# Surrogate-model predictions for materials that may not exist

ML-DFT-r2SCAN run on CoNi3S2Se2 in C2 finished: estimated electronic band gap = 0.00 eV
ML-r2SCAN with HSE06's shift run on amorphous As34Se43S23 (remark: a learned potential made the glass; this method failed a lab check) finished: estimated E_g (Tauc) = 1.70 eV
ML-r2SCAN+rVV10 run on BiLi8Sb2 in Immm finished: enthalpy of formation = -0.65 eV/atom
ML-r2SCAN+rVV10 with HSE06 band edges run on F-43m ScAuSn(100) on Fm-3m SrTe(100) finished: VBM of ScAuSn relative to SrTe = 1.90 eV